This document contains no calculations or measurements, only machine-learned estimates of what each named method would give. Some random noise has been added.

Estimated r²SCAN+rVV10 puts the work of separation after relaxation for gallium(010) bonded to magnesium fluoride (100) with 1 ML of P in between (remark: this method failed a lab check: a work of adhesion's change between two substrates) at 0.44 J/m².
Checked the estimated r2SCAN dopant segregation energy (best interface site relative to the semiconductor interior, negative if the interface is preferred) for interstitial S in the interfacial region of lanthanum monogermanide (relaxed from COD 7222537)/silicon(111) (remark: an idealized interface) and got -4.9 eV.
This section concerns the Li_i-C_O associate in tetragonal germanium oxide, whose binding energy (positive if they attract) (between neutral defects) in estimated HSE06 is 2.0 eV.
For tin(100)/palladium silicide (11-21) with 12.2 N atoms per square nanometre between film and substrate (remark: not checked against measurements), the work of separation at the estimated r2SCAN level of theory is 0.5 J/m².
According to estimated r²SCAN+rVV10, the separation energy per unit area (after relaxation, impurity kept on the side that minimizes the energy) for silver(111) in contact with baddeleyite-structured hafnium oxide (001) across an interface containing 5.7 atoms of S per square nanometre (remark: this method failed a lab check: a work of adhesion's change between two substrates) equals about 0.6 J/m².
In the case of a single N atom replacing Si at the plane of contact between V3Ge (relaxed from COD 1538974) and silicon(110) (remark: an idealized interface), the bulk-to-interface segregation energy from estimated r2SCAN is about -1.8 eV.
